{"formula": "rhombohedral CdCl6Rb2Sr", "sg": "R-3, no. 148", "xc": "ML-r2SCAN+rVV10", "hole effective mass in the ab plane [m_e]": 3.7}
{"formula": "Si1−xGex (x = 0.03125)–Si heterointerface, pseudomorphic on Si0.625Ge0.375(001)", "xc": "ML-HSE06 + SOC", "predicted bandgap of Si [eV]": 0.88}
{"formula": "orthorhombic Li2O4Se", "sg": "Fddd, no. 70", "xc": "ML-r2SCAN", "modulus of hydrostatic compression [GPa]": 45}
{"formula": "hexagonal Cu2Ho3Si4", "sg": "P-62m, no. 189", "xc": "ML-r2SCAN", "interband ε2 averaged over 800–2500 nm": 21.8}
{"formula": "La13Y2Mg4In8Ru4", "sg": "Cmm2", "xc": "ML-r2SCAN", "C33 [GPa]": 85}
{"formula": "monoclinic C14H14Se8NiO2", "sg": "P21/c, no. 14", "xc": "ML-r2SCAN+rVV10", "C44 [GPa]": 9.3}
{"formula": "triclinic AuGaHf2N2Zr2", "sg": "P1, no. 1", "xc": "ML-r2SCAN", "T_vis of a 10 nm film [%]": 23.6}
{"formula": "orthorhombic FePd4Sn5Zr5", "sg": "Imm2, no. 44", "case": "neutral Zr-site vacancy (VZr)", "xc": "ML-r2SCAN", "total magnetic moment change ΔM upon vacancy formation [μB]": 0.107}